Estimates for ideal, clean interfaces

ML-estimated r2SCAN+rVV10 predicts that trigonal Rb2PtC2(10-10) covered by cubic LuRh2(110) (remark: this method failed a lab check: work of separation) has a work of separation W_sep of 0.76 J/m².
ML-estimated r2SCAN+rVV10 predicts that orthorhombic yttrium monosilicide (001) covered by hexagonal scandium monotelluride (10-10) has a work of separation W_sep of 0.72 J/m².
ML-estimated r2SCAN+rVV10 predicts that Pnnm RuSb2(110) on Fdd2 Ba3P4(100) has a work of separation W_sep of 1.52 J/m².
ML-estimated r2SCAN+rVV10 gives Pm-3m ScPd3(111) on Fm-3m Co2MnGe(100) a work of separation W_sep of 3.86 J/m².
ML-estimated r2SCAN+rVV10 gives trigonal CaMg2Bi2(0001) covered by hexagonal Nb2AlC(0001) (remark: this method failed a lab check: work of separation) a work of separation W_sep of 2.24 J/m².
ML-estimated r2SCAN+rVV10 gives Pnnm PtO2(110) on P42/mnm FeGa3(001) a work of separation W_sep of 3.02 J/m².
ML-estimated r2SCAN+rVV10 predicts that tetragonal magnesium fluoride (100) covered by CrB-type tantalum monoboride (001) (remark: this method failed a lab check: work of separation) has a work of separation W_sep of 1.12 J/m².
ML-estimated r2SCAN+rVV10 gives Pm-3m MgPd(110) on P63/mmc SrAgP(0001) (remark: this method failed a lab check: work of separation) a work of separation W_sep of 1.39 J/m².